Machine-learning estimates, not calculations

Calculations on a ThSe(100) (Fm-3m)/PdCoO2(0001) (R-3m) junction with surrogate r2SCAN+rVV10 yield a work of separation of 4.9 J/m².

With surrogate r2SCAN+rVV10, we obtain for a CsO(011) (Immm)/CaF2(110) (Fm-3m) junction a work of separation of 0.3 J/m².

With surrogate r2SCAN+rVV10, we obtain for a ScGe(111) (Cmcm)/Ho2O2Se(0001) (P-3m1) junction (remark: this method failed a lab check: work of separation) a work of separation of 1.2 J/m².

Calculations on a SrTl(100) (Pm-3m)/CsAu(110) (Pm-3m) junction with surrogate r2SCAN+rVV10 (remark: this method failed a lab check: work of separation) yield a work of separation of 0.8 J/m².

Calculations on an YRh2(100) (Fd-3m)/Re(10-10) (P63/mmc) junction with surrogate r2SCAN+rVV10 yield a work of separation of 4 J/m².

With surrogate r2SCAN+rVV10, we obtain for a MoSi2(110) (I4/mmm)/WB(001) (I41/amd) junction a work of separation of 4.1 J/m².

With surrogate r2SCAN+rVV10, we obtain for I4/m Ti5Se4(100) on Fm-3m Yb(111) a work of separation of 1.3 J/m².

Calculations on Zn(0001) on B-ended VB2(0001) (aluminium diboride structure) with surrogate r2SCAN+rVV10 (remark: this method has passed no lab check, and failed one on pairs that react) yield a work of separation of 1.8 J/m².

With surrogate r2SCAN+rVV10, we obtain for a NbIr(101) (P4/mmm)/TiN(100) (Fm-3m) junction a work of separation of 3.2 J/m².

Calculations on P42/mnm MoO2(101) on P63/mmc Hf(10-11) with surrogate r2SCAN+rVV10 yield a work of separation of 4.1 J/m².

Calculations on a BaNbO3(100) (Pm-3m)/SrAg5(10-10) (P6/mmm) junction with surrogate r2SCAN+rVV10 yield a work of separation of 1.2 J/m².

Calculations on a NbAs(103) (I41md)/Sr3BiN(100) (Pm-3m) junction with surrogate r2SCAN+rVV10 (remark: this method failed a lab check: work of separation) yield a work of separation of 1.3 J/m².